- Y$_2$CuIr$_4$Si$_3$ (space group P-4m2): ML-r²SCAN (remark: probably metallic, and in good metals electrons carry most of the heat) minimum lattice thermal conductivity 0.82 W/(m K)
- GaSi$_3$SnP$_3$Se$_2$ (space group I-42m): ML-r²SCAN+rVV10 minimum lattice thermal conductivity 0.70 W/(m K)
- YRuAu4 (space group C2/m): ML-r²SCAN (remark: probably metallic, and in good metals electrons carry most of the heat) minimum lattice thermal conductivity 0.55 W/(m K)
- Ta3Rh4Al (space group P4/mmm): ML-r²SCAN (remark: probably metallic, and in good metals electrons carry most of the heat) minimum lattice thermal conductivity 1.0 W/(m K)
- MnRhSb$_6$ (space group C2/m): ML-r²SCAN (remark: probably metallic, and in good metals electrons carry most of the heat) minimum lattice thermal conductivity 0.57 W/(m K)
- Cs2Rb2Ti2TeO9 (space group Fm-3m): ML-r²SCAN+rVV10 minimum lattice thermal conductivity 0.9 W/(m K)
- Hf2Ga3Fe24Ge6P (space group Fm-3m): ML-r²SCAN (remark: probably metallic, and in good metals electrons carry most of the heat) minimum lattice thermal conductivity 1.0 W/(m K)
- Ba$_2$AlTaO$_6$ (space group Fm-3m): ML-r²SCAN+U minimum lattice thermal conductivity 1.4 W/(m K)